Estimates from a network trained on simulations

- amorphous Si58Ta34P8 oxide: ML-r²SCAN+rVV10 (remark: a learned potential made the glass) density 4.07 g/cm³
- melt-quenched amorphous zirconium niobium aluminum hafnium oxynitride (Zr0.34Nb0.29Al0.2Hf0.17O0.292N1.169): ML-r²SCAN+rVV10 (remark: a learned potential made the glass) density 6.05 g/cm³
- amorphous Te90Ge10 oxide: ML-r²SCAN+rVV10 (remark: a learned potential made the glass) density 5.50 g/cm³
- melt-quenched amorphous silicon barium aluminum boron oxynitride (Si0.66Ba0.23Al0.08B0.03O0.787N0.619): ML-r²SCAN+rVV10 (remark: a learned potential made the glass) density 3.53 g/cm³
- melt-quenched amorphous Al0.69Hf0.31Ox: ML-r²SCAN+rVV10 (remark: a learned potential made the glass) density 5.60 g/cm³
- amorphous Ge29P8Se63: ML-r²SCAN+rVV10 (remark: a learned potential made the glass) density 4.06 g/cm³
- melt-quenched amorphous Pb0.5Hf0.26Ta0.19W0.05Ox: ML-r²SCAN+rVV10 (remark: a learned potential made the glass) density 8.41 g/cm³
- melt-quenched amorphous Al0.78Si0.12Ti0.1Ox: ML-r²SCAN+rVV10 (remark: a learned potential made the glass) density 3.16 g/cm³
- melt-quenched amorphous zirconium hafnium oxide (Zr0.6Hf0.4O2): ML-r²SCAN+rVV10 (remark: a learned potential made the glass) density 7.11 g/cm³
- melt-quenched amorphous Mg0.69Y0.11Ge0.1Ca0.1Ox: ML-r²SCAN+rVV10 (remark: a learned potential made the glass) density 3.53 g/cm³
- melt-quenched amorphous Y0.34Te0.34S0.32: ML-r²SCAN+rVV10 (remark: a learned potential made the glass) density 5.05 g/cm³
- a-Fe0.58Co0.33B0.09: ML-r2SCAN (remark: a learned potential made the glass) density 7.89 g/cm³
- amorphous Te48Hf30Si22 oxynitride with 50% N: ML-r²SCAN+rVV10 (remark: a learned potential made the glass) density 6.27 g/cm³
- melt-quenched amorphous Se0.6Ti0.23As0.17: ML-r²SCAN+rVV10 (remark: a learned potential made the glass) density 4.39 g/cm³
- amorphous Si61Fe39 oxide: ML-r²SCAN+rVV10 (remark: a learned potential made the glass) density 2.95 g/cm³
- melt-quenched amorphous Se0.57Sb0.22Ge0.21: ML-r²SCAN+rVV10 (remark: a learned potential made the glass) density 4.87 g/cm³